Approximate values from a learned model.

[ML-r²SCAN] glassy tellurium niobium zirconium strontium oxide (Te₀.₆Nb₀.₂₄Zr₀.₁₁Sr₀.₀₅O₂.₀₇) (remark: a learned potential made the glass): static dielectric constant = 22
[ML-r²SCAN] glassy aluminum tin indium germanium oxide (Al₀.₄Sn₀.₃₉In₀.₁₂Ge₀.₀₉O₁.₇₄) (remark: a learned potential made the glass): static dielectric constant = 12